## Mo1 Rh2 [No. 63]
ML-r2SCAN results
compression modulus: 296 GPa

## Ni₆₄B₁₇Nb₁₉ metallic glass
ML-r2SCAN results
remark: a learned potential made the glass
energy of formation ΔEf: -0.17 eV atom⁻¹

## SrNb2V2O11 [Cm]
ML-r2SCAN results
compression modulus: 85 GPa

## a-Ge₀.₆₉Si₀.₂La₀.₁₁O₀.₇₇₈N₀.₇₇₈
ML-r2SCAN+rVV10 results
remark: a learned potential made the glass
energy of formation ΔEf: -1.38 eV atom⁻¹